compound  symmetry  functional  stiffness coefficient c33 [GPa]
intermetallic Ba₂SrMg₂  Cmmm, #65  ML-r²SCAN  23
strontium lutetium sulfide SrLu₂S₄  Pnma, #62  ML-r²SCAN  121
titanium platinum germanide TiPt₅Ge  P4/mmm, #123  ML-r²SCAN  329
potassium cerium fluoride KCeF₅  I4₁/a, #88  ML-r²SCAN  99